compound & symmetry & functional & imaginary part of the interband dielectric function at 1.5 eV \\
\hline
Ba3P2C4 & Imma, No. 74 & ML-r2SCAN & 5.31 \\
Mg2AgPtSn & I-4m2, No. 119 & ML-r2SCAN & 17.7 \\
Ga2Zn3Ag3 & C2/m, No. 12 & ML-r2SCAN & 31.3 \\
Ca6Zr21Zn3P10W2 & I-4m2, No. 119 & ML-r2SCAN & 22.9 \\
VCa6PCO2 & C2/m, No. 12 & ML-r2SCAN & 5.35 \\
In4IrY & Cmcm, No. 63 & ML-r2SCAN & 27.8 \\
W3Ti4Zn & Pmmm, No. 47 & ML-r2SCAN & 26.0 \\
Ca5Se2 & C2/c, No. 15 & ML-r2SCAN & 9.5 \\
OsRu2O6 & P42/mnm & ML-r2SCAN+U & 13.3 \\
SnTi6Te2 & P-62m, No. 189 & ML-r2SCAN & 31.3 \\
BiInAu2Ba & I-4m2, No. 119 & ML-r2SCAN & 22.9 \\
SmNi10Sn2 & P2/m & ML-r2SCAN & 29.6 \\
Ni3CoGa9TaHf7 & Amm2, No. 38 & ML-r2SCAN & 27.9 \\
InRhTa & Imm2, No. 44 & ML-r2SCAN & 24.7 \\
Ba3Zn12Ta & P4/mmm, No. 123 & ML-r2SCAN & 24.3 \\
Cu5Sc4La2As & C2/m, No. 12 & ML-r2SCAN+rVV10 & 21.5 \\
In2Ga5Sr & Immm, No. 71 & ML-r2SCAN & 43.1 \\
SnTeRuO6 & P312, No. 149 & ML-r2SCAN & 3.96 \\
Pd3Ga15YLa2 & P21/c, No. 14 & ML-r2SCAN & 39.4 \\
Ga3CuPt4Sr2 & Imm2, No. 44 & ML-r2SCAN & 21.2 \\
TaSn3O8 & Immm, No. 71 & ML-r2SCAN & 0.428 \\
U2PaLiS4 & P2/m, No. 10 & ML-r2SCAN & 11.3 \\
Ba4BiS3 & Cmmm & ML-r2SCAN & 1.02 \\
Fe10Co9Cu5 & P4/mmm & ML-r2SCAN & 20.4 \\